Surrogate-model predictions

Compound & Case & Method & Complex binding energy for W$_\text{Hf}$[1−] + vanadium$_\text{i}$[1−] ⇌ (W$_\text{Hf}$-vanadium$_\text{i}$)[2−] (positive means attraction) [eV] \\
\hline
monoclinic hafnium oxide & vanadium at an interstitial site adjacent to W substituting for Hf & estimated HSE06 & 1.04 \\